Predictions of a model fitted to DFT (not first-principles results):

| Crystal | Space group | System | Theory | Surface energy [J/m²] |
|---|---|---|---|---|
| erbium yttrium germanide (ErY2Ge2) | I4/mmm | (001) surface | ML-DFT (r2SCAN) | 1.1 |
| K2IrCuH6 | P-3m1 | (10-12) surface | ML-DFT (r2SCAN) | 0.2 |